Calculated results with some random noise added

crystal  case  functional  energy barrier for migration within the (1 0 0) plane [eV]
monoclinic ZrO2  interstitial As (As_i) diffusion, -1 charge state  approximate DFT-r2SCAN  1.43